Predictions of a model fitted to DFT for materials that may not exist (not simulated directly):

When NbV3Si2Tc28Mo14 [Pmmm] is calculated with ML-r²SCAN, the estimated energy gap is 0.00 eV.
We ran ML-r²SCAN on Cs2PbZnO4 [I-4] and found that its estimated energy gap is 1.40 eV.
When LaInSnBi [Pmmm] is calculated with ML-r2SCAN+rVV10, the estimated energy gap is 0.00 eV.
We ran ML-r2SCAN+U+rVV10 on Cu2P2O7 [P-1] and found that its estimated energy gap is 2.32 eV.